Approximate values from a learned model for known or invented materials (not simulated directly).

| Crystal | Symmetry | Functional | Lowest plasmon [eV] |
|---|---|---|---|
| tetragonal Sc2SnPd9 | I-4m2, tetragonal | ML-r2SCAN | 9.4 |